Estimated by a model fitted to DFT

crystal; symmetry; system; functional; result
rutile SnO₂; -; phosphorus-on-tin substitution neighboring a fluorine-on-oxygen substitution; ML-estimated HSE06 hybrid DFT; binding energy of the complex for neutral pair from neutral constituents (energy released on pairing) 0.09 eV
cubic Y2O3; Ia-3; B on Y's site next to Hf on Y's site; ML-predicted HSE06 hybrid DFT; binding energy of the complex for B_Y⁺ + Hf_Y⁺ → (B_Y-Hf_Y)²⁺ (energy released on pairing) 0.11 eV
cubic CdTe; -; phosphorus-on-tellurium substitution neighboring an arsenic-on-tellurium substitution; surrogate HSE06 hybrid DFT; binding energy of the complex for As_Te⁻ + P_Te⁻ → (As_Te-P_Te)²⁻ (energy released on pairing) -0.16 eV
MgO; Fm-3m; manganese interstitial defect neighboring a carbon-on-magnesium substitution; estimated HSE06 hybrid DFT; binding energy of the complex for C_Mg²⁺ + Mnᵢ⁴⁺ → (C_Mg-Mnᵢ)⁶⁺ (energy released on pairing) -1.07 eV
ordered Hf₀.₅Zr₀.₅O₂; Pc; antimony-on-hafnium substitution neighboring a magnesium-on-hafnium substitution, modeled as an ordered alloy; estimated HSE06 hybrid DFT; binding energy of the complex for Fermi energy at mid-gap (energy released on pairing) 0.49 eV
rutile TiO₂; P4₂/mnm; rhenium-on-titanium substitution neighboring a sodium-on-titanium substitution; ML-estimated HSE06 hybrid DFT; binding energy of the complex for Na_Ti³⁻ + Re_Ti⁰ → (Na_Ti-Re_Ti)³⁻ (energy released on pairing) 0.14 eV
wurtzite GaN; P6₃mc; gallium self-interstitial neighboring an iron interstitial defect; estimated HSE06 hybrid DFT; binding energy of the complex for Feᵢ⁺ + Gaᵢ²⁺ → (Feᵢ-Gaᵢ)³⁺ (energy released on pairing) 0.02 eV
bixbyite In₂O₃; Ia-3; germanium-on-indium substitution neighboring a cadmium-on-indium substitution; estimated HSE06 hybrid DFT; binding energy of the complex for Cd_In⁻ + Ge_In⁺ → (Cd_In-Ge_In)⁰ (energy released on pairing) 0.51 eV
monoclinic HfO2; P21/c; W on Hf's site next to W on Hf's site; ML-HSE06 hybrid DFT; binding energy of the complex for W_Hf⁻ + W_Hf⁻ + e⁻ → (W_Hf-W_Hf)³⁻ (energy released on pairing) 0.33 eV
diamond cubic Si; -; substitutional palladium atom neighboring a substitutional fluorine atom; ML-predicted HSE06 hybrid DFT; binding energy of the complex for F_Si⁰ + Pd_Si⁻ → (F_Si-Pd_Si)⁻ (energy released on pairing) 2.25 eV
rutile GeO₂; P4₂/mnm; beryllium interstitial defect neighboring a nickel-on-germanium substitution; ML-predicted HSE06 hybrid DFT; binding energy of the complex for Fermi energy at the valence band edge (energy released on pairing) 0.29 eV
alpha-Al₂O₃; R-3c; tellurium-on-oxygen substitution neighboring a chlorine-on-oxygen substitution; estimated HSE06 hybrid DFT; binding energy of the complex for Cl_O⁺ + Te_O³⁺ → (Cl_O-Te_O)⁴⁺ (energy released on pairing) -0.33 eV
monoclinic Ga₂O₃; -; chromium interstitial defect neighboring an iron-on-gallium substitution; ML-predicted HSE06 hybrid DFT; binding energy of the complex for Fe_Ga⁰ + Crᵢ²⁺ → (Fe_Ga-Crᵢ)²⁺ (energy released on pairing) 0.11 eV
2H-MoS₂; P6₃/mmc; tin-on-molybdenum substitution neighboring a magnesium-on-molybdenum substitution; ML-estimated HSE06 hybrid DFT; binding energy of the complex for Fermi energy at mid-gap (energy released on pairing) 0.25 eV
2H-WS2; P63/mmc; Al on W's site next to interstitial C; ML-estimated HSE06 hybrid DFT; binding energy of the complex for Fermi energy at the conduction band edge (energy released on pairing) 1.66 eV
2H-WSe₂; P6₃/mmc; niobium-on-tungsten substitution neighboring a lanthanum-on-tungsten substitution; estimated HSE06 hybrid DFT; binding energy of the complex for La_W⁰ + Nb_W⁻ → (La_W-Nb_W)⁻ (energy released on pairing) 0.16 eV
diamond-cubic Ge; Fd-3m; substitutional oxygen atom neighboring a substitutional indium atom; ML-estimated HSE06 hybrid DFT; binding energy of the complex for In_Ge⁻ + O_Ge⁰ → (In_Ge-O_Ge)⁻ (energy released on pairing) 1.18 eV
tetragonal SrTiO₃; -; manganese-on-titanium substitution neighboring an aluminum-on-titanium substitution; estimated HSE06 hybrid DFT; binding energy of the complex for Al_Ti⁻ + Mn_Ti⁺ → (Al_Ti-Mn_Ti)⁰ (energy released on pairing) 0.09 eV
C; Fd-3m; substitutional antimony atom neighboring a substitutional magnesium atom; ML-predicted HSE06 hybrid DFT; binding energy of the complex for Mg_C²⁻ + Sb_C⁺ → (Mg_C-Sb_C)⁻ (energy released on pairing) 2.48 eV
zinc-blende InP; F-43m; Cu on In's site next to Na on In's site; surrogate HSE06 hybrid DFT; binding energy of the complex for neutral pair from neutral constituents (energy released on pairing) 0.79 eV
sinoite (Si₂N₂O); -; manganese interstitial defect neighboring a lithium-on-silicon substitution; surrogate HSE06 hybrid DFT; binding energy of the complex for Li_Si⁻ + Mnᵢ⁺ → (Li_Si-Mnᵢ)⁰ (energy released on pairing) 3.91 eV
monoclinic ZrO2; P21/c; Ca on Zr's site next to In on Zr's site; ML-HSE06 hybrid DFT; binding energy of the complex for Fermi energy at mid-gap (energy released on pairing) -0.27 eV
alpha-quartz SiO₂; -; selenium-on-oxygen substitution neighboring a germanium-on-silicon substitution; ML-HSE06 hybrid DFT; binding energy of the complex for neutral pair from neutral constituents (energy released on pairing) 0.53 eV
InGaZnO₄; P2/m; yttrium-on-indium substitution neighboring a niobium-on-indium substitution, modeled as an ordered alloy; surrogate HSE06 hybrid DFT; binding energy of the complex for neutral pair from neutral constituents (energy released on pairing) 0.16 eV
α-SnO; -; manganese-on-tin substitution neighboring an aluminum-on-tin substitution; estimated HSE06 hybrid DFT; binding energy of the complex for Fermi energy at mid-gap (energy released on pairing) 0.34 eV
zincblende GaAs; F-43m; strontium-on-gallium substitution neighboring a tin-on-gallium substitution; ML-estimated HSE06 hybrid DFT; binding energy of the complex for Sn_Ga⁺ + Sr_Ga⁻ → (Sn_Ga-Sr_Ga)⁰ (energy released on pairing) 0.27 eV
zincblende Si₀.₅Ge₀.₅; F-43m; iron interstitial defect neighboring a boron-on-silicon substitution, modeled as an ordered alloy; ML-estimated HSE06 hybrid DFT; binding energy of the complex for B_Si⁻ + Feᵢ⁺ + h⁺ → (B_Si-Feᵢ)⁺ (energy released on pairing) 0.54 eV
cubic GaP; -; nitrogen-on-phosphorus substitution neighboring a calcium-on-gallium substitution; ML-predicted HSE06 hybrid DFT; binding energy of the complex for Ca_Ga⁻ + N_P⁰ → (Ca_Ga-N_P)⁻ (energy released on pairing) 0.77 eV
c-BAs; -; nickel interstitial defect neighboring a copper-on-boron substitution; surrogate HSE06 hybrid DFT; binding energy of the complex for Cu_B⁰ + Niᵢ⁰ → (Cu_B-Niᵢ)⁰ (energy released on pairing) 0.6 eV
hexagonal La₂O₃; -; sodium-on-lanthanum substitution neighboring a hafnium-on-lanthanum substitution; surrogate HSE06 hybrid DFT; binding energy of the complex for Hf_La⁺ + Na_La⁰ → (Hf_La-Na_La)⁺ (energy released on pairing) 0.56 eV
hexagonal BN; -; indium-on-boron substitution neighboring a gallium-on-nitrogen substitution; ML-HSE06 hybrid DFT; binding energy of the complex for neutral pair from neutral constituents (energy released on pairing) 1.57 eV
4H-SiC; P63mc; Ga on C's site next to interstitial N; ML-HSE06 hybrid DFT; binding energy of the complex for Ga_C⁻ + Nᵢ⁰ → (Ga_C-Nᵢ)⁻ (energy released on pairing) 0.07 eV